Estimates, from a fitted model

Room-temperature ML-estimated rigidity modulus of Ni2FeZnGe2: 58 GPa

Room-temperature ML-estimated rigidity modulus of Mn3Bi2: 17.7 GPa